ML-DFT-r2SCAN gives Mg$_2$Cu$_4$Au$_3$ [C2/m, no. 12] an E$_f$ of -0.21 eV atom⁻¹.
ML-DFT-r2SCAN predicts that UNb3 [P21/m] has an electrical resistivity at 300 K of 61 micro-ohm cm.